Surrogate-model predictions

Fm-3m Al(110) on P42/mnm V8N(100) by ML-predicted r²SCAN+rVV10 -> work of interfacial separation 3.9 J/m²
film of tetragonal PdHg (110) on cubic Mg2Si (111) by ML-predicted r²SCAN+rVV10 (remark: this method failed a lab check: work of separation) -> work of interfacial separation 1.6 J/m²
film of cubic perovskite RbCaF3 (100) on tetragonal MgF2 (101) by ML-predicted r²SCAN+rVV10 -> work of interfacial separation 1 J/m²
film of trigonal Ti2O (01-11) on monoclinic SrGa4O7 (110) by ML-predicted r²SCAN+rVV10 (remark: this method failed a lab check: work of separation) -> work of interfacial separation 2.1 J/m²
film of GdFeO3-type SrRuO3 (010) on hexagonal Zr (0001) by ML-predicted r²SCAN+rVV10 -> work of interfacial separation 5.9 J/m²
Pm-3m LiTl(100) on Pm-3m HfIr3(111) by ML-predicted r²SCAN+rVV10 -> work of interfacial separation 2.6 J/m²
film of cubic HfO2 (111) on orthorhombic CuSbS2 (001) by ML-predicted r²SCAN+rVV10 -> work of interfacial separation 0.5 J/m²
film of hexagonal Nb3Se4 (10-10) on cubic Fe (110) by ML-predicted r²SCAN+rVV10 -> work of interfacial separation 2 J/m²